Neural-network predictions (not calculations):

With ML-HSE06, we obtain for Os2Cu3FeSr2O12 (space group #166) an estimated band gap of 0.05 eV.
With ML-r2SCAN, we obtain for amorphous 47.4SiO2·32.6CaO·14.7MgO·5.3Na2O (remark: a learned potential made the glass) a static dielectric constant of 8.2.
With ML-r2SCAN, we obtain for amorphous Co86Mg10B4 (remark: a learned potential made the glass) a formation energy of 0.09 eV/atom.
With ML-r²SCAN with HSE06's shift, we obtain for amorphous 63Ta2O5·37Y2O3 (remark: a learned potential made the glass; this method failed a lab check) an estimated Tauc gap of 4.87 eV.